Surrogate-model predictions

Compound  Theory  Work of separation [J/m²]
I4/mmm Sr4P2O(001) on P4/mmm K2PdCl4(001)  surrogate r2SCAN+rVV10  0.85